A fitted model's guesses for materials that may not exist (not first-principles results)

formula	space group	system	method	ionization energy [eV]
monoclinic BiLuNa2Te4(102)	P2/m	-	ML-r²SCAN+rVV10	5.03
cubic Ba2NpO6V(211)	Fm-3m	-	ML-r²SCAN+rVV10	3.24
Hf2ON2	Pnma	(110) surface	ML-PBEsol	5.67
RbTlSiS3	C2/m	(112) surface	ML-r²SCAN+rVV10	5.09
orthorhombic F3NbO(010)	Imm2	-	ML-r2SCAN	9.67
S3MoO12	P-1	(001) surface	ML-r²SCAN+U+rVV10	9.10
orthorhombic FeGeSe(110)	Pmn21	-	ML-r²SCAN+rVV10	4.92
monoclinic La3O36ScTa12(010)	Cm	-	ML-r2SCAN	6.83
orthorhombic As10Ba9Ge2Mn2(010)	Pmc21	-	ML-r2SCAN	2.49
tetragonal CdTe2Zn(112)	P-4m2	-	ML-r2SCAN	5.46
monoclinic AlO5YZr(100)	C2/c	-	ML-r2SCAN	6.38
rhombohedral InLaTe2(0001)	R-3m	-	ML-r2SCAN	4.26
orthorhombic Al2B2BaO7(110)	Cmcm	-	ML-r2SCAN	6.38
hexagonal MgO6SnY2(10-10)	P63	-	ML-r2SCAN	5.73
orthorhombic BiC2Cd4LiO10(101)	Imma	-	ML-r2SCAN	5.37
FrOH·H2O	Amm2	(113) surface	ML-r2SCAN	4.78